formula  space group  system  theory  IP [eV]
La3YS6  R-3  (01-12) surface  ML-r2SCAN  5.20
HfIn2Cu12Se12  I-42m  (101) surface plane  ML-r²SCAN+rVV10  4.96
ordered Zn0.75Cd0.25O  Pmn2_1  (010) surface plane  ML-r2SCAN  5.82
Rb2As4S7  P2_1/c  (10-2) surface plane  ML-r2SCAN  4.91